orthorhombic MnScYTe₃ (Cmcm)
functional: ML-r2SCAN+rVV10
remark: without LO-TO splitting
highest zone-center phonon: 232 cm-1

triclinic Li₄P₄O₈Mo₄Mg₄·4H₂O (P1̄)
functional: ML-r2SCAN
electronic permittivity: 4.6

orthorhombic TiBa₄B (Cmcm), (201) slab
functional: ML-r2SCAN
work function: 2.4 eV

triclinic BaRe₂O₈·H₂O (P1̄), at 300 K
functional: ML-r2SCAN
isotopically pure lattice thermal conductivity: 1.0 W/(m K)